K2Te2O5(100) surface (space group P21/c, no. 14) by ML-r2SCAN+rVV10 -> surface energy 0.3 J/m2
CsClO2(11-20) surface (space group P3121, no. 152) by ML-r²SCAN -> surface energy 0.1 J/m2
VTiN(0001) surface (space group P3m1, no. 156) by ML-r2SCAN+rVV10 -> surface energy 3.1 J/m2
Sb2Te(0001) surface (space group P-3m1, no. 164) by ML-r2SCAN+rVV10 -> surface energy 0.2 J/m2
Ca(OH)2 (space group Pnma), (001) surface by ML-r²SCAN -> surface energy 0.5 J/m2
monoclinic double perovskite NbYSr2O6(11-2) surface by ML-r²SCAN -> surface energy 1.2 J/m2
MgSrBaH2S2(110) surface (space group I4mm, no. 107) by ML-r²SCAN -> surface energy 0.6 J/m2
GaW48Si15(110) surface (space group P1, no. 1) by ML-r²SCAN -> surface energy 2.9 J/m2